A fitted model's guesses (not first-principles results):

* PbZr0.75Sn0.25O3/BiScO3 on SrZrO3(001): an ML model of a dielectric-dependent hybrid+SOC (remark: this method failed a lab check) valence band step from BiScO3 to PbZr0.75Sn0.25O3 0.05 eV
* NaCl(110) (rock salt structure)/Pt(111) interface: ML-r2SCAN+rVV10 with HSE06 band edges electron Schottky barrier 3.46 eV
* F-43m GaAs(110) on C2/m BiSe2(100): ML-r2SCAN+rVV10 with HSE06 band edges valence band step from BiSe2 to GaAs 0.20 eV
* tetragonal TlCu2Te2 in I4/mmm, (105) slab: ML-r2SCAN+rVV10 surface energy γ 0.38 J m-2
* monoclinic Pm2CuMnO6 in P21/c, (010) slab: an ML model of the study of adsorption in HSE06 (starting from r2SCAN's structures) E_ads of OH (HSE06) 0.54 eV
* a-Ni7Se87S6: ML-DFT (r2SCAN) (remark: a learned potential made the glass) dielectric constant κ (static) 8.7
* a-Ta0.6Si0.4O2.132N0.112: an ML model of a learned potential mass density 5.04 g cm⁻³
* RaCO3 in Pmmn, (001) surface: ML-r2SCAN+rVV10 E_vac − E_VBM 4.72 eV